# Values estimated by a neural network for possibly hypothetical materials (not calculations)

ML-r2SCAN+rVV10 run on Ba₂MgSn₇(011) (C222) finished: work function = 3.73 eV